amorphous Mo53Hf33Ga14 oxide by ML-r²SCAN with HSE06's shift (remark: a learned potential made the glass; this method failed a lab check) → estimated optical gap E_opt from Tauc extrapolation 4.05 eV
Al26.4Ca7.8Si7O53.5N5.3 glass by ML-r²SCAN with HSE06's shift (remark: a learned potential made the glass; this method failed a lab check) → estimated optical gap E_opt from Tauc extrapolation 5.44 eV
Te-Ge-Sb glass (18 at.% Ge and 16 at.% Sb, balance Te) by ML-r²SCAN with HSE06's shift (remark: a learned potential made the glass; this method failed a lab check) → estimated optical gap E_opt from Tauc extrapolation 0.55 eV
As-Ge-La-Sb glass (29 at.% Ge, 25 at.% La and 6 at.% Sb, balance As) by ML-r²SCAN with HSE06's shift (remark: a learned potential made the glass; this method failed a lab check) → estimated optical gap E_opt from Tauc extrapolation 1.29 eV
tin indium zinc tungsten oxide glass (Sn0.3In0.24Zn0.23W0.23O1.88) by ML-r²SCAN with HSE06's shift (remark: a learned potential made the glass; this method failed a lab check) → estimated optical gap E_opt from Tauc extrapolation 3.43 eV
zirconium bismuth hafnium oxide glass (Zr0.63Bi0.31Hf0.06O1.845) by ML-r²SCAN with HSE06's shift (remark: a learned potential made the glass; this method failed a lab check) → estimated optical gap E_opt from Tauc extrapolation 3.91 eV
Te-Se-Ge glass (33 at.% Se and 12 at.% Ge, balance Te) by ML-r²SCAN with HSE06's shift (remark: a learned potential made the glass; this method failed a lab check) → estimated optical gap E_opt from Tauc extrapolation 0.78 eV
Se-In-Ge glass (17 at.% In and 14 at.% Ge, balance Se) by ML-r²SCAN with HSE06's shift (remark: a learned potential made the glass; this method failed a lab check) → estimated optical gap E_opt from Tauc extrapolation 1.54 eV